Estimates, from a fitted model

Columns: ML-estimated Vickers hardness [GPa]; ML-estimated formation enthalpy [eV atom⁻¹]; ML-estimated incompressibility [GPa]; ML-estimated melting point [kelvins]
Cu4PdRb2S4, 1.53 -0.63 43.3 1092
TbSi4Mo, 9.3 -0.52 136 1802
Nb2Ir2AlC, 9.2 -0.65 253 2055
InPt, 4.37 -0.55 138 1519
CaY2 (Fd-3m, cubic), 0.83 -0.02 31.9 1234
Nb5GeB2, 17.4 -0.65 222 2652
Hf3Al1.1Si0.9, 10.7 -0.62 131 2188
Ti1.18Tl0.82, 2.85 -0.13 98 1448